All values below are estimates from a machine-learned model of what the named method would give, not calculations or measurements. Some random noise has been added.

For a system consisting of Br on Si's site next to interstitial Pd in zinc-blende SiGe (F-43m, an ordered alloy), the estimated HSE06 pair binding energy (neutral pair from neutral constituents, > 0 is attractive) is 1.74 eV.
Estimated r2SCAN | Ta$_3$N$_5$ (011) coated with Au (111), with oxygen at a coverage of 0.80 ML at the boundary (remark: not checked against measurements) | work of separation (relaxed, with the impurity staying on whichever surface gives the lower energy) | about 0.7 J m-2
Using estimated r2SCAN, we find that the segregation energy (energy change on moving the dopant from inside the semiconductor to its most stable interface site) for phosphorus occupying one Si site at the boundary between Si (100) and a film of SnO$_2$ (remark: an idealized interface; a learned potential made the glass) is -0.8 eV.
Going by estimated r2SCAN, the interfacial segregation energy (energy at the preferred interface site, taking the semiconductor interior as zero) for an interstitial platinum atom placed at the NiSi$_2$ (fluorite type)-on-Ge (111) interface (remark: an idealized interface) should be about -1.1 eV.
Estimated HSE06 puts the binding energy (positive if they attract) (between neutral defects) for the hafnium-sulfur pair (Hf_Ge–S_Ge) in zinc-blende Si0.5Ge0.5 (F-43m, No. 216, ordered alloy) at 0.6 eV.
Estimated pair binding energy for neutral pair from neutral constituents (energy released on pairing) for Ge-site Ag next to a F interstitial defect in zinc-blende Si0.5Ge0.5 (chemically ordered alloy) (estimated HSE06): 0.86 eV.
For the complex formed by a chlorine atom occupying a sulfur lattice site and a bromine atom occupying a sulfur lattice site in cubic zinc(II) sulfide, the binding energy (positive if they attract) (between neutral defects) expected from estimated HSE06 is 0.8 eV.
With exchange and correlation described by estimated r2SCAN, the impurity-modified work of separation for AlN (10$\bar{1}$0) coated with Ni (111), with a sheet density of 4.9e14 fluorine atoms per cm² at the boundary (remark: not checked against measurements) is 1.3 J m-2.
Result for cobalt at a substitutional site neighboring platinum at a substitutional site (CoSi–PtSi) in diamond cubic Si, estimated HSE06 level, binding energy (neutral defects, positive if bound): 0.7 eV.
The estimated r2SCAN functional places the work of separation (relaxed separated slabs minus the joined interface, per unit area, with the impurity on its preferred side) for an overlayer of Cu (111) on RhSi (001) with chlorine at a coverage of 1/4 ML at the buried interface (remark: not checked against measurements) at about 0.3 J m-2.
Next is a vacancy whose nearest neighbours include three N and one Mg in α-Ge, where estimated HSE06 puts the total binding energy (energy released on assembling the neutral cluster from isolated neutral defects) at 5.91 eV.
For the Cd/Si (100) interface with vanadium at an interstitial site (remark: an idealized interface), the interface segregation energy (lowest-energy interface site minus semiconductor bulk site) expected from estimated r2SCAN is -1.2 eV.
The table lists the estimated HSE06 pairing energy (energy released on pairing) for neutral defects for a pair made of aluminum on the indium site and ruthenium on the indium site (Al_In–Ru_In) in indium(III) phosphide as about 0.2 eV.
In the case of an extra gold atom between lattice sites at the Si (100) face beneath a layer of V$_2$B$_3$ (relaxed from COD 1510956) (remark: an idealized interface), the interfacial segregation energy (energy at the preferred interface site, taking the semiconductor interior as zero) from estimated r2SCAN is -3.05 eV.
The bulk-to-interface segregation energy for aluminum on the Si sublattice at the Pt$_7$Cu/Si (110) interface (remark: an idealized interface), according to estimated r2SCAN, is about -1.4 eV.
Method: estimated r2SCAN+rVV10; property: relaxed film-substrate work of separation; structure: the CoAl (110)-on-ε-TaN-type TaN (11$\bar{2}$0) interface carrying 0.43 ML of hydrogen (remark: this method has passed no lab check, and failed one on pairs that react); value: 1.2 J m-2.
For interstitial oxygen at the TaRh$_3$/Ge (110) interface (remark: an idealized interface), the segregation energy expected from estimated r2SCAN is about -1.0 eV.
